# Properties predicted by machine learning for possibly hypothetical materials

ML-DFT-r2SCAN run on tetragonal CuTbSi5 (P4/mmm) finished: electron-phonon resistivity at 300 K = 21.6 μΩ·cm
ML-DFT-r2SCAN run on Sc5Zn4 (C2/m), (10-1) surface finished: work function = 3.42 eV
ML-r2SCAN with HSE06 band edges run on monoclinic CdSr2TeO6 (C2/m), missing O atom, growth conditions giving the lowest defect formation energy (remark: further charges may be stable) finished: formation energy (EF = Eg/2) = 0.83 eV
ML-DFT-r2SCAN run on amorphous SiO2/HfO2 with an oxide layer of Gd, at 3.6×10¹⁴ cations/cm² (remark: a learned potential made the glass; this method failed a lab check; the HfO2 is largely crystalline) finished: Vth change = -0.446 V
ML-r2SCAN+rVV10 run on triclinic Ti2H6PONSCl2 (P-1) finished: effective mass of holes = 10.0 m_0
ML-DFT-HSE06 run on tetragonal Zn2GeSiP4 (I-4), Cr-for-Zn substitution (remark: further charges may be stable) finished: ε(0/−1) − Ev = 1.33 eV
ML-r2SCAN+rVV10 with HSE06 band edges run on Cmcm Ca3VN3 (001) with a P-62m TaN (10-10) overlayer (remark: this method failed a lab check) finished: n-type Schottky barrier height = 0.71 eV
ML-HSE06 on a learned potential's paths run on orthorhombic TiMg2O4 (Pnma), Mg vacancy (v_{Mg}) diffusion, ion charge: 2, path: the easiest finished: migration energy = 0.82 eV
ML-r2SCAN+rVV10 with HSE06 band edges run on P6_3/mmc CuScO2 (11-20) with an I4/mmm NbPd3 (112) overlayer (remark: this method failed a lab check) finished: n-type Schottky barrier height = 1.73 eV
ML-r2SCAN+D3 run on amorphous Ge15Si15S70 (remark: a learned potential made the glass) finished: per-atom formation energy = -0.40 eV atom⁻¹
ML-DFT-r2SCAN run on double perovskite PtZnLa2O6 finished: formation energy per atom = -2.45 eV atom⁻¹
ML-r2SCAN+rVV10 run on rhombohedral Sn2SeI2 (R-3m) finished: formation energy per atom = -0.48 eV atom⁻¹
ML-DFT-r2SCAN run on BeCu/ZnS (001) finished: interfacial energy per unit area (γ_int) = 0.95 J/m2
ML-HSE06 + SOC run on interface of InxAl1−xP (x = 0.625) with In0.1875Al0.0625Ga0.75As, pseudomorphic on GaAs(001) (remark: this method failed a lab check) finished: valence-band offset (In0.625Al0.375P minus In0.1875Al0.0625Ga0.75As) = -0.66 eV
ML-DFT-r2SCAN run on (111)-oriented cubic Al7CuFe8 surface (Pm-3m) finished: work function = 4.47 eV
ML-DFT-r2SCAN run on monoclinic Tc4Li2O9 (C2/c), neutral missing O atom, O-rich limit finished: defect formation energy = 3.98 eV
ML-r2SCAN+rVV10 with HSE06 band edges run on P-3m1 CaCd2Sb2 (0001) deposited on Immm K2PtS2 (011) finished: valence-band offset (CaCd2Sb2 minus K2PtS2) = 1.42 eV
ML-HSE06 + SOC run on tetragonal SnHgLaAgS4 (I-4) finished: effective mass of holes = 0.65 m_0
an ML model of a learned potential run on non-crystalline Se-Sn-Ga (34 at.% Sn and 21 at.% Ga, balance Se) finished: ρ_mass = 5.09 g/cc
ML-HSE06 with spin-orbit coupling where it matters, over all directions run on triclinic CdMg3Ge4P6N2 (P1) finished: me* = 0.36 m_0
ML-r2SCAN+rVV10 run on non-crystalline Hf20.5Al10.9Zr4.7La2.7O42.3N19 (remark: a learned potential made the glass) finished: E = 150 GPa
ML-DFT-PBEsol run on (001)-oriented monoclinic Nb2Se surface (C2/m) finished: specific surface energy = 0.83 J/m2
ML-r2SCAN+D3 run on amorphous Ge17Si11Te72 (remark: a learned potential made the glass) finished: predicted band gap Eg excluding band-tail states = 1.01 eV
ML-GW (G₀W₀@HSE06) run on CuZnGaSe3 (C222) finished: predicted band gap = 1.47 eV
ML-r2SCAN+rVV10 run on non-crystalline Zn-In-Ta-O (cation ratio Zn:In:Ta = 82:14:4) (remark: a learned potential made the glass) finished: E = 94 GPa
ML-DFT-r2SCAN run on hexagonal Zr (P6_3/mmc), isolated Ge solute atom finished: solution energy relative to the elemental solute = -1.07 eV
ML-r2SCAN+rVV10 run on cubic N4SbP3 (P-43m) finished: me* = 0.84 m_0
an ML model of a dielectric-dependent hybrid + SOC run on interface of β-Ga2O3 with β-(AlxGa1−x)2O3 (x = 0.75), pseudomorphic on β-Al1.25Ga0.75O3(001) (remark: this method failed a lab check) finished: conduction-band offset (β-Al1.5Ga0.5O3 minus β-Ga2O3) = 1.43 eV
ML-DFT-r2SCAN run on a-Co-P-Ta (17 at.% P and 11 at.% Ta, balance Co) (remark: a learned potential made the glass) finished: energy of formation ΔEf = -0.14 eV atom⁻¹
ML-DFT-r2SCAN run on BaMg2InGe (I4mm) finished: predicted band gap = 0.00 eV
ML-DFT-r2SCAN run on monoclinic AuNiMg2 (P2_1/m) finished: predicted band gap = 0.00 eV
ML-DFT-r2SCAN run on HfO2–Ag3Cr interface, with 4.5 interfacial O atoms per nm² (remark: a learned potential made the glass; this method failed a lab check) finished: Φm,eff = 4.97 eV